According to ML-DFT (r2SCAN), SrCaHN [P1] has a bulk modulus of 48 GPa.